Surrogate-model predictions

[ML-predicted HSE06] zinc-blende ZnS, Re on Zn's site next to a vacancy of Zn (remark: shallow levels aren't counted): transition level above valence band (0/-1) = 1.32 eV
[surrogate HSE06] α-quartz SiO2 (P3221), nearest-neighbour configuration of a single Sn atom replacing Si and substitutional As on the O site: complex binding energy, As_O(+2) + Sn_Si(0) → As_O–Sn_Si(+2) = 1.83 eV